A fitted model's guesses for real and hypothetical materials (not calculations).

ML-r2SCAN meta-GGA gives LiMg2TiIn5Au3 in Cm an ωp,max of 4.06 eV.

ML-r2SCAN meta-GGA gives BaPd6Al4 in P-6m2 an ωp,max of 4.19 eV.

ML-r2SCAN meta-GGA gives LaMgRh2Si2 in P-3m1 an ωp,max of 5.12 eV.

ML-r2SCAN meta-GGA predicts that La5Sn3O in I4/mcm has an ωp,max of 1.55 eV.